Estimated by a model fitted to DFT

Within surrogate r2SCAN+rVV10, a Ru(0001) [P6$_{3}$/mmc]/ZnSe(100) [F$\bar{4}$3m] stack (remark: this method failed a lab check: work of separation) is found to have a work of separation of 2.14 J/m².

a ThRh$_{3}$(100) [Pm$\bar{3}$m]/Ti$_{4}$O$_{5}$(100) [I4/m] stack was studied in surrogate r2SCAN+rVV10, where its work of separation equals 4.18 J/m².

rutile-structured GeO$_{2}$(100) covered by Ir(111) was studied in surrogate r2SCAN+rVV10 (remark: this method failed a lab check: a work of adhesion's change between two substrates), where its work of separation equals 1.01 J/m².

corundum-structured Al$_{2}$O$_{3}$(01$\bar{1}$2) covered by Ag(111) was studied in surrogate r2SCAN+rVV10 (remark: this method failed a lab check: a work of adhesion's change between two substrates), where its work of separation equals 0.82 J/m².